Task: estimate the ML-r2SCAN+rVV10 result for Ac2Te2Se (R-3m).
Answer: electron eff. mass (ab plane) 0.47 m_0

Task: estimate the ML-r2SCAN+rVV10 result for HoAsO3 (R-3).
Answer: electron eff. mass (ab plane) 1.00 m_0